Machine-learning estimates for known or invented materials (not first-principles results):

[ML-r²SCAN] HfPd7As2 in I4/mmm: elastic constant (C13) = 141 GPa
[ML-r2SCAN+rVV10 and HSE06] IOsSe in R3m: highest polar longitudinal frequency = 262 cm-1
[ML-r²SCAN] Ga2Pd6V in C2/m: rms Fermi velocity = 3.03 ×10⁵ m/s
[ML-HSE06 + SOC] In0.8125Ga0.1875As0.6875P0.3125–In0.875Ga0.125P heterointerface, strained to GaAs (001): predicted first layer's gap = 0.76 eV
[ML-r²SCAN] Ti2MnCuNi3 in C2/m: resistivity times mean free path along best axis = 14.3 ×10⁻¹⁶ Ω m²
[ML-r2SCAN+rVV10] amorphous Si-Al-Ba-O-N (cation ratio Si:Al:Ba = 46:44:10, N/(N+O) = 0.37) (remark: a learned potential made the glass): mean bond length = 1.961 Å
[ML-r2SCAN+U+rVV10 shifted to the HSE06 gap] F5MgMo in P21/c: onset of direct absorption at 10 per μm = 7.05 eV
[ML-r²SCAN] Hf3Mn4 in R-3: reflectance (550 nm) = 51.4 %
[ML-r²SCAN] HfZr4Ag in P4/mmm: interband ε2 (1.5 eV) = 30.7
[ML-r2SCAN+rVV10] C15H22N2 in P21: net magnetic moment = 0.001 μB per atom
[ML-r2SCAN + SOC] Cs4KS2SbSe5Si in C2/m: r2SCAN gap with the coupling = 2.00 eV
[ML-r²SCAN] Gd2GaTaO7 in Imma: predicted least direct gap slope with log volume = -1.06 eV
[ML-r2SCAN+U] Ba3Ni2O5 in Immm: magnon bandwidth = 82 meV
[ML-r2SCAN+rVV10 shifted to the HSE06 gap] H18O8Pb10ZnZr2 in P21/c: predicted onset above band gap = 0.307 eV
[ML-r²SCAN] As2N2S6Ti7Y5 in P1: elastic constant (C11) = 194 GPa
[ML-r2SCAN+U shifted to the HSE06 gap] Zn2CrO4 in Fd-3m: efficiency of an ideal solar cell 0.5 μm thick by direct absorption = 3.8 %